Predictions of a model fitted to DFT for known or invented materials (not first-principles results):

Formula & Symmetry & System & Method & Remark & Result \\
\hline
In0.0625Al0.5625Ga0.375As/AlAs0.5P0.5 heterojunction, pseudomorphic on GaAs(001) & - & - & ML-HSE06+SOC & this method failed a lab check & conduction-band edge of AlAs0.5P0.5 above that of In0.0625Al0.5625Ga0.375As -0.46 eV \\
Bi4NiPt & P2_12_12, #18 & (101) surface & ML-r2SCAN+rVV10 & - & work function φ 4.25 eV \\
ZnRa3Sb2O9 & P6_3/mmc, #194 & - & ML-r2SCAN & - & orientation-averaged linear expansion coefficient α(300 K) 12.9 ppm/K \\
a-Sc–Ga–Al–Mg–O–N (19.2 at.% Sc, 13.7 at.% Ga, 5.5 at.% Al, 4.3 at.% Mg, 48.1 at.% O and 9.2 at.% N) & - & - & ML-r2SCAN & a learned potential made the glass & energy of formation per atom -2.68 eV per atom \\